Output of a DFT surrogate for possibly hypothetical materials:

ML-hybrid DFT (HSE06) run on (11-20) CoF6Np surface [R-3m], from the bulk band edges finished: ionization energy = 8.1 eV
ML-r2SCAN+rVV10 run on BaTeF [C2/m], (111) surface, from the bulk band edges finished: ionization energy = 4.2 eV
ML-r2SCAN+rVV10 run on (011) Ag5Se6Sr2Y surface [C2/m], from the bulk band edges finished: ionization energy = 5.2 eV
ML-r2SCAN+rVV10 run on (21-33) KLi7O8 surface [P-3m1], from the bulk band edges finished: ionization energy = 3.5 eV
ML-hybrid DFT (HSE06) run on (12-30) Cd2Li5Te6Y surface [P6_3], from the bulk band edges finished: ionization energy = 5.6 eV
ML-hybrid DFT (HSE06) run on (001) Ni3O5Pt surface [Pm], from the bulk band edges finished: ionization energy = 6.5 eV
ML-hybrid DFT (HSE06) run on Er(OH)2Br [P21/m], (001) surface, from the bulk band edges (remark: 4f levels left out) finished: ionization energy = 7.7 eV
ML-DFT (r2SCAN) run on barium metaniobate (BaNb2O6) [P-31m], (10-12) surface plane, from the bulk band edges finished: ionization energy = 7.3 eV
ML-r2SCAN+rVV10 run on Li2ReI6 [P-31m], (0001) surface, from the bulk band edges finished: ionization energy = 6.2 eV
ML-hybrid DFT (HSE06) run on (1-10) Cl4PtSn surface [P-1], from the bulk band edges finished: ionization energy = 6.9 eV
ML-DFT (r2SCAN) run on (001) C12H12N2O6 surface [P-1], from the bulk band edges finished: ionization energy = 5.9 eV
ML-DFT (r2SCAN) run on (11-20) Be4KO7Sb surface [P6_3mc], from the bulk band edges finished: ionization energy = 7.5 eV